At the ML-r²SCAN level, cubic CoCrPtSi (F4̄3m) shows a formation energy with spin-orbit coupling of -0.35 eV/atom. According to ML-r2SCAN+rVV10, tetragonal ordered InSb₀.₅P₀.₅ (I4̄2d) has a formation energy with spin-orbit coupling of -0.25 eV/atom.